Compound & Space group & System & Functional & Remark & Result \\
\hline
1L HfSe$_{2}$/NiAl(110) & - & - & ML-r²SCAN+rVV10 & - & energy per unit area to separate the interface into unrelaxed slabs 0.50 J m⁻² \\
Pt(111) on LaGaO3(100) (orthorhombic perovskite structure) & - & - & ML-r²SCAN+rVV10 with HSE06 band edges & - & Schottky barrier Φ$_{n}$ 2.72 eV \\
Fe(110) in contact with Sn-terminated SrSnO$_{3}$(010) & - & - & ML-r²SCAN+rVV10 & this method failed a lab check & work of separation 2.49 J m⁻² \\
Ag$_{3}$AlGe$_{2}$ & P2$_{1}$/m, monoclinic & - & ML-DFT-r2SCAN & - & elastic shear modulus 23.3 GPa \\
BiCuHfS$_{4}$ & Imma, orthorhombic & - & ML-r²SCAN+rVV10 & - & average linear thermal expansivity at T = 300 K 10.8 10⁻⁶/K \\
BaZnGe & P63/mmc & (10-14) surface & ML-RPBE & - & OH adsorption energy (RPBE) -1.28 eV \\
Tm$_{0.9}$Zn$_{0.1}$O$_{1.45}$/4H-SiC stack & - & - & ML-r²SCAN with hybrid band edges & a learned potential made the glass; this method failed a lab check; 4f levels left out & conduction band offset of Tm$_{0.9}$Zn$_{0.1}$O$_{1.45}$ with respect to 4H-SiC -0.17 eV \\
Sc$_{5}$Se$_{2}$ (0 1 0) & C2/c, monoclinic & - & ML-DFT-r2SCAN & - & surface energy γ 1.01 J m⁻² \\
ScNb2As3Pt3W & Pmm2 & (120) surface & ML-r²SCAN+rVV10 & - & surface energy γ 1.95 J m⁻² \\
Zr & P63/mmc & dilute Mg solute & ML-DFT-r2SCAN & - & solution energy E$_{sol}$ (elemental solute reference) 0.23 eV \\
MgTe$_{2}$(100)/GaAs(110) heterojunction & - & - & ML-r²SCAN+rVV10 with HSE06 band edges & - & valence band offset of MgTe$_{2}$ with respect to GaAs -0.35 eV \\
MnF$_{2}$(100) grown on CaF$_{2}$(111), coincidence cell 3 & - & - & ML-r²SCAN+rVV10 & this method failed a lab check & work of separation 0.83 J m⁻² \\